Surrogate-model predictions for known or invented materials (not first-principles results):

ML-r²SCAN run on (101̄) KNaAgPS₄ surface (P1̄) finished: E_surf = 0.2 J/m²